These calculated values have been blurred a little, so none is exact

baddeleyite-type HfO2, Y substituting for Hf next to interstitial H; approximate HSE06; complex binding energy with E_F at the conduction band's bottom -0.33 eV
rutile SnO2, substitutional Zn on the Sn site as a nearest neighbour of the Zn-on-Sn substitution; approximate HSE06; binding energy (positive if they attract) (Zn_Sn(-2) + Zn_Sn(-1) → Zn_Sn–Zn_Sn(-3)) 0.18 eV
HfSiO4 (space group I41/amd), boron substituting for silicon next to silicon at a hafnium site; approximate HSE06; binding energy with the Fermi level at mid-gap 0.94 eV
HfZrO4 (space group Pc), W-on-Hf substitution next to a single La atom replacing Hf, an ordered alloy; approximate HSE06 (remark: some electrons of La_Hf–W_Hf(-4) may be the host's own; some electrons of W_Hf(-3) may be the host's own); binding energy of the -4 complex -0.2 eV
monoclinic ZrO2, Ga_Zr-Mg_Zr pair; approximate HSE06; fixed-charge binding energy for Ga_Zr(-1) + Mg_Zr(-2) → Ga_Zr–Mg_Zr(-3) -0.08 eV
alpha-Al2O3, complex of substitutional carbon on the aluminum sublattice and carbon in place of one aluminum atom; approximate HSE06 (remark: the host may rearrange around C_Al–C_Al(0); C_Al–C_Al(0) may not be converged); energy lowering upon pairing, C_Al(0) + C_Al(0) → C_Al–C_Al(0) 5.61 eV
zircon, ZrSiO4, P on Si's site next to interstitial H; approximate HSE06; binding energy (positive if they attract) (P_Si(-1) + H_i(-1) → P_Si–H_i(-2)) -0.5 eV
β-Si3N4, interstitial O next to interstitial O; approximate HSE06 (remark: O_i–O_i can rearrange into a lower defect); binding energy of the neutral pair 1.47 eV
litharge-type SnO, complex of In replacing a Sn atom and N in place of one O atom; approximate HSE06; binding energy associated with In_Sn(-1) + N_O(-1) + 2 h⁺ → In_Sn–N_O(0) 0.3 eV
InGaZnO4 (space group P2/m), Al on the Zn site paired with a Li_Zn substitution, an ordered alloy; approximate HSE06; binding energy of the complex formed via Al_Zn(+1) + Li_Zn(-1) → Al_Zn–Li_Zn(0) 0.14 eV
α-quartz SiO2, Mg_Si substitutional defect immediately neighbouring C on the Si sublattice; approximate HSE06 (remark: C_Si–Mg_Si can rearrange into a lower defect); binding energy of the complex formed via C_Si(0) + Mg_Si(-1) → C_Si–Mg_Si(-1) 1.1 eV
α-Ge, Sn-on-Ge substitution next to one F atom in an interstitial position; approximate HSE06; binding energy of the neutral pair 0.15 eV
cubic Y2O3 (space group Ia-3), N on O's site next to N on O's site; approximate HSE06; neutral complex dissociation energy 0.41 eV
wurtzite GaN (space group P63mc), Ca_Ga-F_i complex; approximate HSE06 (remark: Ca_Ga–F_i can rearrange into a lower defect; F_i can rearrange into a lower defect); association energy for Ca_Ga(-1) + F_i(0) → Ca_Ga–F_i(-1) 0.75 eV
tetragonal SrTiO3, nearest-neighbour configuration of a vacancy left by a missing O atom and a single O vacancy; approximate HSE06 (remark: sensitive to the host's soft mode; the perfect host can distort, which the reference lacks; v_O–v_O(+4) may not be converged); charge-neutral pair binding energy 0.1 eV
4H-silicon carbide, complex formed by a vanadium-on-silicon substitution and a boron-on-silicon substitution; approximate HSE06; E_bind ((B_{Si}–vanadium_{Si})[2-] formed from B_{Si}[-] + vanadium_{Si}[-], positive means attraction) -0.42 eV